These calculated values have been blurred a little, so none is exact.

The value we adopt for the approximate HSE06 association energy (neutral pair from neutral constituents, energy cost of separating the pair) of B on Ga's site next to Si on Ga's site in zinc-blende GaAs (F-43m) is about -0.1 eV.
Approximate r2SCAN grain-boundary segregation free energy ΔG_seg for Ir with O in solid solution (800 K): -1.1 eV.
As for an interstitial chlorine atom at the interface of Al₀.₂₅Ga₀.₇₅As grown on (001)-oriented GaAs (1.56×10¹⁴/cm²), the dopant energy at the interface relative to that in bulk Al₀.₂₅Ga₀.₇₅As with approximate r2SCAN comes out at -0.1 eV.
We consider the Si-Te pair (Si(Al)–Te(As)) in AlAs, for which the approximate HSE06 metastable (+1/0) level relative to the valence band maximum is about 1.1 eV.
Next is C on O's site next to F on O's site in α-Al2O3 (R-3c), where approximate r2SCAN puts the association energy ((C(O)-F(O))⁺³ formed from C(O)⁺² + F(O)⁺¹, energy cost of separating the pair) at about -0.50 eV.
The predicted segregation energy with respect to a bulk site for S for Si in plane 2 (site 1, with 4 Si as neighbours) at a contact of amorphous Ti0.33Si0.67 on Si, sample 1, using approximate r2SCAN (VASP, relaxed), is about -1.44 eV.
Note that the approximate r2SCAN E_rel (lowest found at r = 3.3 Å, q = 0, zero at the nearest pair) for the Be-Cl pair (Be(Ga)–Cl(O)) in monoclinic Ga₂O₃ is about 1.1 eV.
Our approximate r2SCAN estimate of the Qd for Ga migration by the vacancy mechanism in Ti (P63/mmc, hcp, on Ti's site, paired with a vacancy of Ti) is 3.11 eV.
Note that the approximate r2SCAN+rVV10 with HSE06 band edges hole Schottky barrier for a Zr₂Ni (101) contact to 4H SiC (11-20) (remark: this method failed a lab check: a barrier's change between two metals on one substrate) is about 1.2 eV.
The approximate r2SCAN data give the [0 0 1] migration barrier for Fe hopping between interstitial positions in rutile SnO₂ (P4₂/mnm, charge state +3, unpaired electrons: 5) as 0.5 eV.
In this work, the (0/-1) level relative to the valence band maximum for the Mg-Mg pair (Mg(Al)–Mg(Al)) in θ-Al₂O₃ (C2/m) at the approximate PBE0 level is about 0.80 eV.
In the approximate r2SCAN with HSE06 band edges description of the GaAs (110)–AuSn interface (remark: this method failed its lab check), the electron Schottky barrier is about 0.6 eV.
Applied to vacancy-assisted diffusion of substitutional In on Al sites in AlN (charge state -3), approximate r2SCAN gives the highest transition state energy for dopant hopping as 0.7 eV.
